Surrogate-model predictions for real and hypothetical materials (not simulated directly).

ML-r2SCAN run on YAuZn2 [#139] finished: ħω of the lowest plasmon = 12.8 eV
ML-r2SCAN run on Zn4TiTa3N8 [#166] finished: ħω of the lowest plasmon = 2.1 eV
ML-r²SCAN+rVV10 run on Th (thorium) [#166] finished: ħω of the lowest plasmon = 12.6 eV
ML-r2SCAN run on Ge2YAu4Zn3 [P-4m2] finished: ħω of the lowest plasmon = 12.7 eV
ML-r2SCAN run on YCu2Al [#166] finished: ħω of the lowest plasmon = 13.5 eV
ML-r2SCAN run on Hf4Mg3Zr2Cr2Cu4 [#5] finished: ħω of the lowest plasmon = 15.1 eV
ML-r2SCAN run on Mg3Al20GaNi6Au18 [#71] finished: ħω of the lowest plasmon = 14.8 eV
ML-r2SCAN run on MgZrReRh [#166] finished: ħω of the lowest plasmon = 14.7 eV
ML-r2SCAN run on Bi3RhAu3 [#148] finished: ħω of the lowest plasmon = 12.0 eV
ML-r2SCAN run on Zr2CoSn [#123] finished: ħω of the lowest plasmon = 15.7 eV
ML-r2SCAN run on La2Y15Ce2 [R-3m] finished: ħω of the lowest plasmon = 11.0 eV
ML-r2SCAN run on La10Hf4Zr3N17 [#7] finished: ħω of the lowest plasmon = 4.8 eV
ML-r2SCAN run on Sc3Pt12Bi [#123] finished: ħω of the lowest plasmon = 13.8 eV
ML-r2SCAN run on Ti4MoCu5 [#123] finished: ħω of the lowest plasmon = 14.4 eV
ML-r2SCAN run on Co4Zn8In [#139] finished: ħω of the lowest plasmon = 13.4 eV
ML-r2SCAN run on La4Nd3Sc2In4Ag2 [#63] finished: ħω of the lowest plasmon = 11.6 eV
ML-r2SCAN run on CuAl6Zn2 [#189] finished: ħω of the lowest plasmon = 15.2 eV
ML-r2SCAN run on La2PbAl2 [#12] finished: ħω of the lowest plasmon = 12.3 eV
ML-r2SCAN run on Hf6Mg2Cu8NiPt3 [#65] finished: ħω of the lowest plasmon = 14.2 eV
ML-r2SCAN run on HfRu2Ni10 [#63] finished: ħω of the lowest plasmon = 11.3 eV
ML-r2SCAN run on Mg3Zr3Ta17TiMo [#123] finished: ħω of the lowest plasmon = 20.3 eV
ML-r2SCAN run on SrNiAg3 [#31] finished: ħω of the lowest plasmon = 7.6 eV
ML-r2SCAN run on Y2Pd3Si5 [Ibam] finished: ħω of the lowest plasmon = 17.1 eV
ML-r2SCAN run on Hf2ZnGa [Amm2] finished: ħω of the lowest plasmon = 16.2 eV